Predictions of a model fitted to DFT for possibly hypothetical materials (not first-principles results).

a-Al0.88Ti0.07Hf0.05O1.56 by ML-r2SCAN+rVV10 (remark: a learned potential made the glass) → formation energy relative to the pure elements -3.26 eV atom⁻¹
tetragonal BeGaSiP3 in I-42d, at 300 K by ML-r2SCAN+rVV10 → isotopically pure lattice thermal conductivity 61 W/m-K
Ba0.5Sr0.5TiO3/KNbO3 on Ba0.5Pb0.5TiO3(001) by an ML model of a dielectric-dependent hybrid + SOC (remark: this method failed a lab check) → barrier height for electrons going from Ba0.5Sr0.5TiO3 to KNbO3 -0.55 eV
monoclinic Ba2B4Se13 in P2_1/c, Sb on the Se site, in the growth that favours it most by ML-r2SCAN with HSE06 band edges (remark: further charges may be stable) → ΔH_f (E_F = E_VBM + E_g/2) 1.69 eV
tetragonal Sr2RhCu2 intermetallic in P-4m2, (001) facet by ML-r²SCAN → workfunction 2.35 eV
amorphous Ge6Al8Se86 by ML-HSE (remark: a learned potential made the glass) → predicted band gap excluding tail states 2.16 eV
Mg3Al on amorphous ZrO2 with 4.5 O/nm² between them by ML-r²SCAN (remark: a learned potential made the glass) → work of separation with slabs frozen at the interface geometry 3.43 J m-2
tetragonal Ni5InBi intermetallic in P4/mmm by ML-r²SCAN → bare plasma frequency ω_pl 3.31 eV
ZrTi on a-HfO2 by ML-r²SCAN (remark: a learned potential made the glass) → work of separation with slabs frozen at the interface geometry 4.01 J m-2
monoclinic Ba4AlFe2BO10 in P2_1/m by ML-r2SCAN+U → CBM effective mass 21.6 m_e
rhombohedral lithium strontium chromium nitride Li3SrCrN3 in R-3 by ML-r²SCAN → electronic contribution to the dielectric constant 6.66
Si/Ge0.125Si0.875, strained to Si0.71875Ge0.28125 (001) by ML-HSE06 + SOC (remark: this method failed a lab check) → barrier height for holes going from Si to Si0.875Ge0.125 -0.06 eV
trigonal YGa8 intermetallic in P-31m by ML-r²SCAN → bare plasma frequency ω_pl 6.40 eV
amorphous Ta60Y31Al9 oxynitride with 19% N by ML-r2SCAN+rVV10 (remark: a learned potential made the glass) → ρ 7.26 g/cm^3
BiH3 in P63/m by ML-r2SCAN and r2SCAN+rVV10 → electronic contribution to the dielectric constant 5.03
hexagonal CoBi7Rh4 intermetallic in P6_3/mmc by ML-GGA-PBEsol → ρ(300 K) 42.6 uOhm cm
tetragonal thulium nickel phosphide TmNi2P2 in I4/mmm, (210) facet by ML-r²SCAN → surface energy 1.21 J m-2
tetragonal CaLa9Mg2Zn5Cu3 in I4mm by ML-r²SCAN → shear modulus 22.0 GPa
orthorhombic Cr5Rh6Pd intermetallic in Immm by ML-r²SCAN → ρ(300 K) 35.3 uOhm cm
Au (111)/Bi2O2Se (101) interface, fit 2 by ML-r2SCAN+rVV10 with HSE06 band edges (remark: this method failed a lab check) → E_c − E_F at the interface 0.06 eV
amorphous Zn63Se31Si6 oxide by ML-r²SCAN (remark: a learned potential made the glass) → ε(0) 10.8
monoclinic sodium thulium chromium selenide Na3Tm2CrSe6 in C2/m, Cr-on-Tm antisite defect, in the growth that favours it most by ML-r2SCAN+rVV10 with HSE06 band edges (remark: further charges may be stable) → ΔH_f (E_F = E_VBM + E_g/2) 0.08 eV
amorphous Bi68Zr26Te6 oxide by ML-r2SCAN with HSE06's shift (remark: a learned potential made the glass; this method failed a lab check) → predicted Tauc gap 3.31 eV
Hg0.0625Zn0.9375S0.1875Te0.8125/Mg0.6875Hg0.3125Se, strained to Zn0.125Cd0.875Se (001) by ML-HSE06 + SOC (remark: this method failed a lab check) → barrier height for electrons going from Hg0.0625Zn0.9375S0.1875Te0.8125 to Hg0.3125Mg0.6875Se -0.71 eV